# Learned estimates of DFT results

When Na5MnHf2F15 (space group Cmcm) is calculated with ML-r²SCAN+U, the electron effective mass m* is 0.88 m₀.
When CsRbSc2O4 (space group P4/nmm) is calculated with ML-r²SCAN+rVV10, the electron effective mass m* is 0.67 m₀.
When Be8Hg12Se15S5 (space group Cm) is calculated with ML-r²SCAN+rVV10, without spin-orbit coupling, over all directions, the electron effective mass m* is 0.128 m₀.
We ran ML-r²SCAN+rVV10 on Sr14H16N6S2 (space group Cc) and found that its electron effective mass m* is 2.33 m₀.
We ran ML-r²SCAN+rVV10 on Cs2Na2CdP2 (space group R-3m) and found that its electron effective mass m* is 0.30 m₀.
When Ba2GdNpO6 (space group P1) is calculated with ML-r2SCAN, the electron effective mass m* is 19.7 m₀.
When Dy3CoGaSe7 (space group P6_3) is calculated with ML-r2SCAN, the electron effective mass m* is 7.3 m₀.
When Ba3As2S6 (space group R3c) is calculated with ML-r²SCAN, over all directions, the electron effective mass m* is 1.86 m₀.
We ran ML-r²SCAN+rVV10 on Ag3Co(NH3)2(CN)6 (space group C2/c) and found that its electron effective mass m* is 2.33 m₀.
We ran ML-r²SCAN+rVV10 on Ca3H4N2Cl2O4 (space group C2/m) and found that its electron effective mass m* is 1.51 m₀.
When CaMgMo2O8 (space group P-3m1) is calculated with ML-r2SCAN, the electron effective mass m* is 4.8 m₀.
When AgSnVO5 (space group C2/c) is calculated with ML-r2SCAN, the electron effective mass m* is 1.20 m₀.
We ran ML-r2SCAN on LiLuOSe (space group P4/nmm) and found that its electron effective mass m* is 0.79 m₀.
When Pb5H8ClN5O6 (space group P-1) is calculated with ML-r²SCAN+rVV10, the electron effective mass m* is 0.71 m₀.
We ran ML-r²SCAN+U on CoFeIn2O6 (space group P3m1) and found that its electron effective mass m* is 7.3 m₀.
We ran ML-r²SCAN+rVV10 on C28H29FCuN3O4 (space group P1) and found that its electron effective mass m* is 10.3 m₀.
We ran ML-r2SCAN on ordered Ti0.75Hf0.25O2 (space group Immm) and found that its electron effective mass m* is 1.49 m₀.
We ran ML-r2SCAN on CrTeO6 (space group R-3) and found that its electron effective mass m* is 1.53 m₀.
We ran ML-r2SCAN on Ba3La2Zn5O11 (space group F-43m) and found that its electron effective mass m* is 0.44 m₀.
When LuV2O6 (space group C2/c) is calculated with ML-r²SCAN+U, the electron effective mass m* is 5.2 m₀.
We ran ML-r2SCAN on Sr4GaTaO8 (space group P3m1) and found that its electron effective mass m* is 0.70 m₀.
We ran ML-r2SCAN on SrCaSi (space group Pnma) and found that its electron effective mass m* is 0.31 m₀.
We ran ML-r²SCAN+rVV10 on C12H7Cl3 (trichlorobiphenyl) (space group Cc) and found that its electron effective mass m* is 4.9 m₀.
We ran ML-r²SCAN+U on CaCrF5 (space group C2/c) and found that its electron effective mass m* is 1.97 m₀.
When Cs3K3Pa2Ta4O18 (space group P-3m1) is calculated with ML-r2SCAN, the electron effective mass m* is 3.6 m₀.
We ran ML-r²SCAN+rVV10 on C5H12N2O3 (space group P2/c) and found that its electron effective mass m* is 3.8 m₀.
We ran ML-r2SCAN on Na2SeO4·H2O (space group P2_1) and found that its electron effective mass m* is 0.59 m₀.
When ZnF2·4H2O (space group Pca2_1) is calculated with ML-r²SCAN+rVV10, the electron effective mass m* is 0.52 m₀.
When Sr3V3NiSe12O4 (space group Pmn2_1) is calculated with ML-r²SCAN+rVV10, the electron effective mass m* is 5.1 m₀.
When SiAs4S8 (space group I-4) is calculated with ML-r²SCAN+rVV10, the electron effective mass m* is 1.07 m₀.
We ran ML-r2SCAN on Ba2SF6 (space group P42/mnm) and found that its electron effective mass m* is 3.2 m₀.
When Cs3(Ga12H12)I (space group R-3m) is calculated with ML-r2SCAN, the electron effective mass m* is 0.274 m₀.